Estimated by a model fitted to DFT

monoclinic HfO2 [P21/c], In_Hf substitution paired with Nb substituting for Hf | surrogate HSE06 | binding energy of the neutral pair 3.52 eV